At the ML-DFT (r2SCAN) level, KRbCrBi6O13 (P2_1/m) shows a formation energy of -1.50 eV/atom.
At the ML-DFT (r2SCAN) level, CsRbMo3O10 (C2/c) shows a formation energy of -2.20 eV/atom.
At the ML-DFT (r2SCAN) level, NiAu2Pt2 (I4/mmm) shows a formation energy of -0.03 eV/atom.
According to ML-r²SCAN+rVV10, MnSn4S5 (I4/m) has a formation energy of -0.52 eV/atom.
At the ML-r²SCAN+rVV10 level, CdSn(BN2)2 (Pbcn) shows a formation energy of -0.51 eV/atom.
At the ML-DFT (r2SCAN) level, Pm2Dy4Ag7 (R-3m) shows a formation energy of -0.24 eV/atom.
At the ML-DFT (r2SCAN) level, Li2Zr4Bi2Sb2PdRu3 (I-4) shows a formation energy of -0.68 eV/atom.
At the ML-DFT (r2SCAN) level, NpPd7 (Fm-3m) shows a formation energy of -0.36 eV/atom.
According to ML-DFT (r2SCAN), La17In9Pd14Rh7Au2 (P4/mmm) has a formation energy of -0.85 eV/atom.
At the ML-hybrid DFT (HSE06) level, Li2MgSnTe4 (Pmn2_1) shows a formation energy of -0.78 eV/atom.
According to ML-DFT (r2SCAN), Ca7La7Ti2Au17 (Cmcm) has a formation energy of -0.80 eV/atom.
According to ML-DFT (r2SCAN), CaY2Al2Ga2Ni3 (P31m) has a formation energy of -0.55 eV/atom.
At the ML-DFT (r2SCAN) level, Y5Au2Sb (I4/mcm) shows a formation energy of -0.87 eV/atom.
At the ML-hybrid DFT (HSE06) level, La5Y2Mg6V3N16 (P1) shows a formation energy of -1.22 eV/atom.
At the ML-DFT (r2SCAN) level, InPd4Cu3 (P4/mmm) shows a formation energy of -0.28 eV/atom.
At the ML-r²SCAN+rVV10 level, SrGaAs (Pnma) shows a formation energy of -0.94 eV/atom.
At the ML-HSE06+D3 level, TlRe8Te8Se8Br31 (P1) shows a formation energy of -0.39 eV/atom.
According to ML-r²SCAN+rVV10, Al4Cu3AuBr16 (C2/m) has a formation energy of -0.90 eV/atom.
According to ML-DFT (r2SCAN), La7Cu3SnS12O6 (P2_1) has a formation energy of -2.18 eV/atom.
At the ML-DFT (r2SCAN) level, Au2SnSb (Pmmm) shows a formation energy of -0.03 eV/atom.
According to ML-DFT (r2SCAN), Sc3S4 (R3m) has a formation energy of -2.13 eV/atom.
According to ML-r²SCAN+rVV10, WSe2O6 (Pmmn) has a formation energy of -1.32 eV/atom.
At the ML-r²SCAN+rVV10 level, Ba3Ga2CuSiSb5 (P-4m2) shows a formation energy of -0.63 eV/atom.
According to ML-DFT (PBEsol), Ti4BN3 (Cmcm) has a formation energy of -1.69 eV/atom.